Formula  Space group  Case  Method  Remark  Result
Be7Hg2Te12Zn3  C2  -  ML-HSEsol  -  predicted band gap 2.27 eV
amorphous Mn21As19S60  -  -  an ML model of a learned potential  -  density 3.13 g/cm³
S3Sc2 (0 0 1) surface  Fddd  -  ML-r2SCAN  -  adsorption energy of O by r2SCAN 1.11 eV
AsNbO13Pb4Sn2 (1 1 0) surface  C2  -  ML-r2SCAN  -  surface energy 0.92 J/m²
Zn4Al6O13  I-43m  neutral Zn vacancy, Zn-rich  ML-r2SCAN  -  formation energy 7.25 eV
α-NaFeO2-type KBiS2(10-14)/tetragonal ZnGa2Te4(100)  -  -  ML-r2SCAN+rVV10 with HSE06 band edges  -  valence offset (film less substrate) 0.38 eV
amorphous Sn47Ga28In25 oxide  -  -  ML-r2SCAN  a learned potential made the glass  static dielectric constant 14.3
B4MnO7  Pmn21  neutral oxygen vacancy defect, O-rich  ML-r2SCAN  -  formation energy 6.31 eV